# Output of a DFT surrogate for materials that may not exist

compound	symmetry	method	result
rhombohedral ZnNi₄Co₃	R-3m	ML-r2SCAN meta-GGA	reflectance (550 nm) 64.5 %
tetragonal Co₂AuNi₂	P4/mbm	ML-r2SCAN meta-GGA	cohesive energy with spin-orbit coupling 4.31 eV/atom
monoclinic strontium metaphosphate (SrP₂O₆)	C2/m	ML-r2SCAN shifted to the HSE06 gap	onset of direct absorption at 10 per μm 9.03 eV
tetragonal WMo₉N₁₇	P4/ncc	ML-r2SCAN meta-GGA	vibrational free energy (100 K) 79.5 meV/atom
SrCN₂(11-20) on Ba₂ZrO₄(001), coincidence cell 2	-	ML-r2SCAN+rVV10	shortest distance across 2.49 Å
CoGe₂(110) on TaC(100)	-	ML-r2SCAN+rVV10	shortest distance across 1.95 Å
hexagonal AuCo₃InZn₃Y₄	P-6m2	ML-r2SCAN meta-GGA	reflectance (650 nm) 58.0 %
tetragonal ZnPr₂SrO₅	I4/mcm	ML-r2SCAN meta-GGA	elastic constant (C11) 214 GPa
TaV2O6	P1	ML-r2SCAN+U and HSE06	largest shear d 13.1 pC/N
AsS	Fm-3m	ML-r2SCAN+rVV10	isochoric specific heat at 298 K 0.453 J/(g K)
Fe12Co19Sn5	I4/mmm	ML-r2SCAN meta-GGA	magnetisation 1.798 T
triclinic C₆H₁₄Cl₃N₂LiO₈	P-1	ML-r2SCAN+rVV10	Debye temperature 318 K